Neither calculated nor measured, every value below is a machine-learned model's estimate of what the named method would find. Some random noise has been added.

Entry for interstitial Na at the buried interface of PdSn3-covered Si(110) (remark: an idealized interface): ML-r2SCAN bulk-to-interface transfer energy (dopant energy at the best interface site minus that in the semiconductor) = about -1.85 eV.
Going by ML-HSE06, the sequential binding energy (energy with which the preformed neutral cluster holds one further neutral interstitial) for silicon containing an extra O atom between lattice sites attached to a vacancy decorated with one Sn on adjacent substitutional sites should be 2.05 eV.
Applied to NiAl(110)/fluorite-type ThO2(111) with Mn at 6.3 atoms per nm² between film and substrate (remark: not checked against measurements), ML-r2SCAN gives the relaxed separation work as 1.4 J/m².
[ML-HSE06] The defect-pair binding energy (all species neutral, positive for attraction) for interstitial W next to the La_Cd substitutional defect in CdTe (F-43m) is 0.48 eV.
